{"compound": "Ni3Sn4 in contact with diamond (111)", "method": "ML-r²SCAN", "interfacial energy σ [J/m²]": 3.67}
{"compound": "RuO2 (110)/monolayer MoSe2 contact", "method": "ML-r²SCAN+rVV10", "unrelaxed interfacial cleavage energy [J/m²]": 0.42}